Estimates for ideal, clean interfaces

Na(110)/CoO-terminated PtCoO2(01−11) by estimated r2SCAN+rVV10 (remark: this method has passed no lab check, and failed one on pairs that react) -> work of separation 1.51 J/m²
orthorhombic PbZrO3(011) covered by L10 NbIr(101) by estimated r2SCAN+rVV10 (remark: this method failed a lab check: work of separation) -> work of separation 2.19 J/m²
marcasite-type OsSb2(010) covered by hexagonal Zr(10-11) by estimated r2SCAN+rVV10 (remark: this method failed a lab check: work of separation) -> work of separation 3.61 J/m²
cubic AlP(111)A covered by trigonal TiTe2(0001) by estimated r2SCAN+rVV10 (remark: this method failed a lab check: work of separation) -> work of separation 0.56 J/m²
hexagonal MgB2(10-10) covered by cubic DyH2(111) by estimated r2SCAN+rVV10 -> work of separation 3.18 J/m²
hexagonal Pt2Ge(11-21) covered by monoclinic Pt3Si(11-1) by estimated r2SCAN+rVV10 -> work of separation 3.05 J/m²
rock-salt NaI(100) covered by hexagonal SrAgP(0001) by estimated r2SCAN+rVV10 -> work of separation 0.46 J/m²
P4/mmm FePt(101) on P42/mnm ZnF2(101) by estimated r2SCAN+rVV10 (remark: this method failed a lab check: work of separation) -> work of separation 1.49 J/m²
α-Pt2Si(101) covered by cubic LaMg(110) by estimated r2SCAN+rVV10 -> work of separation 3.06 J/m²
cubic TbNiSb(110) covered by tetragonal V3B2(100) by estimated r2SCAN+rVV10 (remark: this method failed a lab check: work of separation) -> work of separation 3.16 J/m²
half-Heusler VFeSb(110) covered by orthorhombic BiTi8O7(010) by estimated r2SCAN+rVV10 (remark: this method failed a lab check: work of separation) -> work of separation 2.31 J/m²
cubic ZrMo2(111) covered by cubic YH2(110) by estimated r2SCAN+rVV10 -> work of separation 2.43 J/m²
β-BeO2H2(001) covered by cubic Mg2Sn(110) by estimated r2SCAN+rVV10 -> work of separation 0.83 J/m²
cubic BAs(110) covered by orthorhombic RuGa2(010) by estimated r2SCAN+rVV10 -> work of separation 1.75 J/m²
cubic TiW(100) [bcc (100)] covered by cubic MgAu(110) by estimated r2SCAN+rVV10 -> work of separation 2.67 J/m²
Na(110)/V2O5(001) by estimated r2SCAN+rVV10 (remark: this method failed a lab check: a work of adhesion's change between two substrates) -> work of separation 2.12 J/m²
I4/mmm MoSi2(110) on P63/mmc La(0001) by estimated r2SCAN+rVV10 -> work of separation 2.94 J/m²
tetragonal Bi2O2Se(112) covered by tetragonal FePd(001) by estimated r2SCAN+rVV10 (remark: this method failed a lab check: work of separation) -> work of separation 2.21 J/m²
Fm-3m HoTe(100) on P63mc KSnAs(10-10) by estimated r2SCAN+rVV10 (remark: this method failed a lab check: work of separation) -> work of separation 0.76 J/m²
Fm-3m CoSi2(111) on I4/mmm Ca4P2O(001) by estimated r2SCAN+rVV10 (remark: this method failed a lab check: work of separation) -> work of separation 1.06 J/m²
trigonal HfS2(0001) covered by cubic RuAl(111) by estimated r2SCAN+rVV10 (remark: this method failed a lab check: work of separation) -> work of separation 1.82 J/m²
Fm-3m PtSn2(111) on R-3m SmSI(0001) by estimated r2SCAN+rVV10 (remark: this method failed a lab check: work of separation) -> work of separation 0.35 J/m²
tetragonal NbP(101) covered by B27-TiB(210) by estimated r2SCAN+rVV10 -> work of separation 3.57 J/m²
rock-salt KH(100) covered by cubic Pd13Te3(100) by estimated r2SCAN+rVV10 (remark: this method failed a lab check: work of separation) -> work of separation 1.23 J/m²